Predictions of a model fitted to DFT for known or invented materials (not first-principles results)

[ML-RPBE] orthorhombic Ba2Rh16Au21 (010) (Cmc2_1): work function Φ = 4.27 eV
[ML-HSE06+D3] tetragonal MgIn2S4 (I-4): ΔE_f = -0.95 eV/atom
[ML-r²SCAN] tetragonal NdEuB8O15 (P4/mmm): ΔE_f = -2.82 eV/atom
[ML-r2SCAN+rVV10 with HSE06 band edges] R3m NiS(11-20) on F-43m BP(110) (remark: this method failed a lab check): Φ_Bn = 1.22 eV
[ML-r2SCAN+U and PBEsol+U] Sr2NiHfO6 (Fm-3m): electronic part of the relative permittivity (ε_el) = 8.6
[ML-r2SCAN+rVV10] a-As3Sb88S9 (remark: a learned potential made the glass): mass density = 5.86 g/cc
[ML-r2SCAN+rVV10] Ir (110)–monolayer ZrSe2 interface: work of adhesion W_adh for rigid separation = 1.85 J/m2
[ML-r²SCAN] Te in Ru at 450 K: GB segregation free energy = -1.04 eV
[ML-HSE] orthorhombic LiPaNpS4 (Pmmm): predicted electronic band gap = 0.57 eV
[ML-r²SCAN] fcc Rh, dilute limit of Te doping: E_sol relative to the pure solute element = 0.37 eV
[ML-r²SCAN] L21 Rh2TiSn (210): work function Φ = 4.11 eV
[ML-r2SCAN+rVV10 with HSE06 band edges] tetragonal ordered CuIn0.5Al0.5Te2 (I-4), Mg dopant on an In site (remark: further charges may be stable): E(0/1-) - E_VBM = 0.03 eV
[ML-r2SCAN+rVV10] orthorhombic PNF2 (130) (Cmc2_1): surface energy σ = 0.15 J/m2
[ML-r2SCAN+rVV10] BL TaTe2 (remark: this method failed a lab check): reversible work of separation per unit interface area = 0.413 J/m2
[ML-r2SCAN+U] orthorhombic Ba2NdCu2NbTe8 (Ima2): bulk modulus = 32.4 GPa
[ML-r²SCAN] cubic Pr (I-43m): electron-phonon resistivity at 300 K = 84 μΩ·cm